Machine-learning estimates, not calculations

With ML-estimated HSE06, we obtain for W on Al's site next to interstitial Cu in α-Al2O3 in R-3c (remark: shallow levels aren't counted) a (4+/3+) thermodynamic transition level above the valence band edge of 2.08 eV.
Calculations on an O self-interstitial next to C incorporated on the O sublattice in baddeleyite (ZrO2) with ML-HSE06 yield a pairing energy for (C(O)-O(i)) (q = -4) formed from C(O) (q = -2) + O(i) (q = -2) (energy cost of separating the pair) of -0.59 eV.
Calculations on an O interstitial next to a F interstitial in zinc blende GaAs with ML-predicted HSE06 yield a pairing energy for (F(i)-O(i)) (q = +1) formed from F(i) (q = +1) + O(i) (q = 0) (energy cost of separating the pair) of 0.43 eV.
With estimated r²SCAN, we obtain for C-vacancy-assisted migration of C-site Sn in 3C-SiC (charge state 0) a migration barrier of 6.29 eV.
With surrogate HSE06, we obtain for Fe incorporated on the Hf sublattice next to Br incorporated on the O sublattice in baddeleyite-type HfO2 (remark: shallow levels aren't counted) a (-/2-) thermodynamic transition level above the valence band edge of 5.6 eV.
With surrogate HSE06, we obtain for an O self-interstitial next to a Fe interstitial in alpha-quartz SiO2 in P3221 a pairing energy for (Fe(i)-O(i)) (q = +1) formed from Fe(i) (q = +1) + O(i) (q = 0) (energy cost of separating the pair) of 1.79 eV.
With estimated r²SCAN, we obtain for C-vacancy-assisted migration of C-site Ag in diamond-cubic C (charge state +2) a migration barrier of 8.21 eV.
Calculations on La(i) migration in zinc blende BAs (charge state +3) with ML-predicted r²SCAN yield a migration barrier of 2.72 eV.
Calculations on Be incorporated on the Ga sublattice next to As incorporated on the Ga sublattice in wurtzite GaN with ML-estimated HSE06 yield a pairing energy for (As(Ga)-Be(Ga)) (q = -1) formed from As(Ga) (q = 0) + Be(Ga) (q = -1) (energy cost of separating the pair) of 0.21 eV.
With ML-predicted r²SCAN, we obtain for Cr(i) migration in ordered ferroelectric ZrHfO4 (charge state +1) a migration barrier of 2.34 eV.
With ML-predicted r²SCAN, we obtain for Co(i) migration in cuprite Cu2O (charge state +2) a migration barrier of 0.35 eV.
Calculations on B on In's site next to interstitial N in bixbyite In2O3 in Ia-3 with estimated HSE06 (remark: shallow levels aren't counted) yield a (0/-) thermodynamic transition level above the valence band edge of 2.43 eV.
Calculations on a Mn interstitial next to Bi at a substitutional site in diamond-cubic Ge with ML-HSE06 yield a pairing energy for (Bi(Ge)-Mn(i)) (q = +1) formed from Bi(Ge) (q = +1) + Mn(i) (q = 0) (energy cost of separating the pair) of 0.15 eV.
Calculations on La incorporated on the Ga sublattice next to C incorporated on the O sublattice in beta-Ga2O3 with surrogate HSE06 (remark: shallow levels aren't counted) yield a (2+/+) thermodynamic transition level above the valence band edge of 2.45 eV.
Calculations on a Na interstitial next to Te at a substitutional site in c-Si with ML-predicted HSE06 (remark: shallow levels aren't counted) yield a (2+/+) thermodynamic transition level above the valence band edge of 0.36 eV.
With ML-predicted HSE06, we obtain for N(i) migration in zircon-type HfSiO4 (charge state -1) a migration barrier of 1.41 eV.
Calculations on a Cr interstitial next to Li incorporated on the Al sublattice in wurtzite AlN in P63mc with ML-HSE06 yield a pairing energy for (Li(Al)-Cr(i)) (q = -1) formed from Li(Al) (q = -2) + Cr(i) (q = +1) (energy cost of separating the pair) of 2.05 eV.
With ML-estimated r²SCAN, we obtain for H(i) migration in rutile GeO2 (charge state -1) a migration barrier of 0.85 eV.
Calculations on Re incorporated on the B sublattice next to As incorporated on the B sublattice in h-BN with estimated HSE06 yield a pairing energy for Fermi level at the conduction band minimum (energy cost of separating the pair) of 0.94 eV.
Calculations on Ti migration by the interstitial mechanism in Y2O3 in Ia-3 (bixbyite, charge +1) with ML-estimated HSE06 yield a migration barrier of 1.91 eV.